Estimates for ideal, clean interfaces

| Compound | Functional | Remark | Interfacial work of separation [J/m2] |
|---|---|---|---|
| TiSi2 (001) [Cmcm]/PrHg (100) [Pm-3m] junction | ML-predicted r2SCAN+rVV10 | - | 2.44 |
| Pt2Si (101) [I4/mmm]/Ba2HfS4 (110) [I4/mmm] junction | ML-predicted r2SCAN+rVV10 | this method failed a lab check: work of separation | 1.13 |
| P4/mbm Nb3B2(110) on Im-3m Na(110) | ML-predicted r2SCAN+rVV10 | - | 1.55 |
| LaS (100) [Fm-3m]/CaAg (001) [Cmcm] junction | ML-predicted r2SCAN+rVV10 | - | 0.86 |
| LaNi2 (110) [Fd-3m]/Mo3Te4 (01-12) [R-3] junction | ML-predicted r2SCAN+rVV10 | - | 1.82 |
| TaS2 (0001) [P63/mmc]/Ga3PO7 (11-20) [R3m] junction | ML-predicted r2SCAN+rVV10 | this method failed a lab check: work of separation | 0.59 |
| ZnTiO3 (0001) [R-3]/In2Ge2O7 (010) [C2/m] junction | ML-predicted r2SCAN+rVV10 | - | 1.83 |
| InI (010) [Cmcm]/SrSi6N8 (100) [Imm2] junction | ML-predicted r2SCAN+rVV10 | - | 1.07 |